# Surrogate-model predictions for possibly hypothetical materials

[ML-r2SCAN meta-GGA] Sr3AlPt2O9 (strontium aluminum platinum oxide) (space group #164): ħω_p = 1.73 eV